Surrogate-model predictions

orthorhombic Fe3Al2Si4(010) on top of L12 Ni3Si(110) by estimated r2SCAN+rVV10 => interface separation energy 4.9 J/m²
orthorhombic BaCu2Se2(101) on top of α-GaGeTe(0001) by estimated r2SCAN+rVV10 => interface separation energy 0.3 J/m²
tetragonal Nb5Se4(100) on top of CsCl-type LiTl(100) by estimated r2SCAN+rVV10 => interface separation energy 0.7 J/m²
monoclinic TaON(100) on top of tetragonal ZnGa2S4(100) by estimated r2SCAN+rVV10 => interface separation energy 0.8 J/m²
cubic LaPb3(100) on top of tetragonal Nb21S8(100) by estimated r2SCAN+rVV10 => interface separation energy 2 J/m²
L21 Co2FeAl(111) on top of α-MoGe2(101) by estimated r2SCAN+rVV10 => interface separation energy 3.9 J/m²
R-3m B6As(10-11) on Fd-3m Si(111) by estimated r2SCAN+rVV10 => interface separation energy 2.5 J/m²
F-43m SiC(100) on F-43m InP(110) by estimated r2SCAN+rVV10 => interface separation energy 3 J/m²
orthorhombic ZrSi(111) on top of hexagonal WSe2(0001) by estimated r2SCAN+rVV10 (remark: this method failed a lab check: work of separation) => interface separation energy 0.5 J/m²
orthorhombic Ta5B6(010) on top of cubic ZrC(100) by estimated r2SCAN+rVV10 => interface separation energy 3.5 J/m²
Fe(110) on top of Mo2N(100) by estimated r2SCAN+rVV10 (remark: this method has passed no lab check, and failed one on pairs that react) => work of interfacial separation per unit area 4.1 J/m²
cubic TiW(111) [bcc (111)] on top of trigonal CaMg2Sb2(0001) by estimated r2SCAN+rVV10 (remark: this method failed a lab check: work of separation) => interface separation energy 2.6 J/m²